Output of a DFT surrogate (not first-principles results)

We ran ML-r²SCAN on the (10-2) surface of MgCr2O7 (space group P21) and found that its ionization energy is 8.51 eV. We ran ML-r²SCAN on the tetragonal Sn2TeS4(101) surface (space group No. 87) and found that its ionization energy is 5.87 eV. We ran ML-r²SCAN on the (100) surface of LiErSe2O8 (space group P2/c) (remark: 4f levels left out) and found that its ionization energy is 8.34 eV. When the cubic NaVF6(100) surface (space group No. 225) is calculated with ML-r²SCAN, the ionization energy is 9.91 eV. We ran ML-r2SCAN+rVV10 on the orthorhombic K3BiP2S8(111) surface (space group No. 19) and found that its ionization energy is 5.03 eV. We ran ML-r²SCAN on the trigonal CaTcF6(2-1-12) surface (space group No. 149) and found that its ionization energy is 6.97 eV. We ran ML-r²SCAN on the (2-1-16) surface of Tl2MoO6 (space group R-3) and found that its ionization energy is 7.28 eV. We ran ML-r2SCAN+rVV10 on the hexagonal BiAsO3(20-21) surface (space group No. 182) and found that its ionization energy is 5.48 eV. We ran ML-r2SCAN+rVV10 on the orthorhombic antimony(III) chloride(101) surface (space group No. 62) and found that its ionization energy is 7.65 eV. When the orthorhombic AlSnF7(130) surface (space group No. 63) is calculated with ML-r²SCAN, the ionization energy is 9.94 eV. We ran ML-r²SCAN on the monoclinic Sr26Zn12ZrO40(010) surface (space group No. 8) and found that its ionization energy is 3.44 eV. When the (21-1) surface of MgZnSc2O5 (space group P-1) is calculated with ML-r²SCAN, the ionization energy is 5.84 eV.